Properties predicted by machine learning for known or invented materials.

At the ML-r2SCAN meta-GGA level, Y6UO12 (R-3, rhombohedral) shows an isotope-pure κph at room temperature, averaged over directions (BTE, r2SCAN) of 5 W/(m·K).